Estimates, from a fitted model

# ML-estimated modulus of compression [GPa]; ML-estimated thermal conductivity [W/(m K)]
Ce(CoSb3)4: 92 2.86
CaFe2Ga9 (P6/mmm, hexagonal): 85 7.7
CeCd5Rh (P4/mmm, tetragonal): 76 26.8
Mn0.996Fe0.003Zn0.001BrO3: 25.3 2.94
MnH6Mo: 54 5.2
Ti5RuC6: 253 20.2
Ta0.25Nb0.75C0.99 (Fm-3m, cubic): 308 49.9
Fe4.99Ru0.01Si3: 195 4.07
B3C2FeSc2: 187 23.0
BaSm3Cr4O13: 176 2.71
Ca2Cd2Fe3Ni12: 125 25.3
Cd3NTi3: 133 2.60
H4AlN3: 25.9 6.1
AgSb3: 49.2 11.3
Cr4AgBiS14: 58 1.81
Bi2S0.15Te2.85: 35.5 1.10
TlSb4Cl13: 14.0 0.455
Ni4Ge4N10O21: 39.5 3.38
SrCS3: 33.3 1.01
Y2As8Sb: 65 2.14
TiZrSC: 178 24.4
Nb0.3578Mo0.4742Co2: 239 22.9
SiC2: 240 316
La5Sn5O17: 190 4.36
Te13N2: 23.8 1.86
RuHg3O4Cl2: 53 1.18
K2SBr6: 16.4 0.71
Sc4P3Se: 95 30.6
Zn2Si0.96Cr0.04H2O5: 75 3.89
Zr3SiC2: 174 27.8
AlVTiMn: 131 16.8
Hf0.92In0.08: 109 13.5